Surrogate-model predictions

Crystal & Theory & Remark & Result \\
\hline
hexagonal ZrB2 (11-20) with a tetragonal TaAs (001) overlayer & surrogate r2SCAN+rVV10 & - & separation work 5.11 J m-2 \\
monoclinic AsS2 (100) with a tetragonal CuAl2 (110) overlayer & surrogate r2SCAN+rVV10 & this method failed a lab check: work of separation & separation work 1.28 J m-2 \\
tetragonal BiOI (001) with a cubic BaMoO3 (111) overlayer & surrogate r2SCAN+rVV10 & this method failed a lab check: work of separation & separation work 1.07 J m-2 \\
cubic PtSn2 (110) with a tetragonal Hf2Si (001) overlayer & surrogate r2SCAN+rVV10 & - & separation work 3.03 J m-2 \\
orthorhombic Sr2SnS4 (100) with a CsCl-type TmTl (110) overlayer & surrogate r2SCAN+rVV10 & this method failed a lab check: work of separation & separation work 1.48 J m-2 \\
hexagonal SrCuAs (10-12) with a TaN (10-10) [P-6m2] overlayer & surrogate r2SCAN+rVV10 & this method failed a lab check: work of separation & separation work 1.21 J m-2 \\
hexagonal Zr (0001) with an orthorhombic NiGe (001) overlayer & surrogate r2SCAN+rVV10 & - & separation work 4.17 J m-2 \\
monoclinic Hf2Te (001) with a TiSi2 (111) [Fddd] overlayer & surrogate r2SCAN+rVV10 & - & separation work 1.41 J m-2 \\
NiSi (210) covered by CuAu (101) & surrogate r2SCAN+rVV10 & this method has passed no lab check, and failed one on pairs that react & ideal work of separation (W_sep) 2.61 J m-2 \\
layered LiNbO2 (0001) with a rhombohedral CuInO2 (11-20) overlayer & surrogate r2SCAN+rVV10 & - & separation work 1.22 J m-2 \\
monoclinic NbTe2 (20-1) with a cubic LaZn (100) overlayer & surrogate r2SCAN+rVV10 & - & separation work 1.88 J m-2 \\
trigonal SrZn2As2 (0001) with a spinel ZnAl2S4 (111) overlayer & surrogate r2SCAN+rVV10 & - & separation work 0.96 J m-2 \\